Machine-learning estimates for real and hypothetical materials

Bi4Ir2O11 (space group P-1), (100) surface
functional: ML-DFT-r2SCAN
γ_surf: 0.56 J/m^2

non-crystalline Si-Al-Ge-O (cation ratio Si:Al:Ge = 71:24:5)
functional: ML-DFT-r2SCAN
remark: a learned potential made the glass
dielectric constant κ (static): 4.50